Estimates, from a fitted model

Product: BiSb0.9Cl0.1TeSe2
ML-estimated highest zone-centre phonon frequency: 5.8 THz

Product: Co₃Te₄
ML-estimated highest zone-centre phonon frequency: 7.3 THz

Product: Pb₀.₂₄Ge₀.₁₆Sn₀.₄In₀.₂Te
ML-estimated highest zone-centre phonon frequency: 3.5 THz

Product: LiHgCl₃(H₂O)₂
ML-estimated highest zone-centre phonon frequency: 76 THz

Product: Sb0.9Bi0.1OI
ML-estimated highest zone-centre phonon frequency: 17 THz

Product: Li3NdP2
ML-estimated highest zone-centre phonon frequency: 15 THz